Sr2YCu2TaO8 (space group #123)
functional: ML-r2SCAN shifted to the HSE06 gap
refractive index at a wavelength of 589 nm: 2.34

BiCu2InSe4 (space group #121)
functional: ML-r2SCAN shifted to the HSE06 gap with spin–orbit coupling
refractive index at a wavelength of 589 nm: 3.56

CaBiO2Br (space group #63)
functional: ML-r2SCAN shifted to the HSE06 gap with spin–orbit coupling
refractive index at a wavelength of 589 nm: 2.16

Se16H39LaO6Si3 (space group #146)
functional: ML-r2SCAN+rVV10 shifted to the HSE06 gap
refractive index at a wavelength of 589 nm: 1.91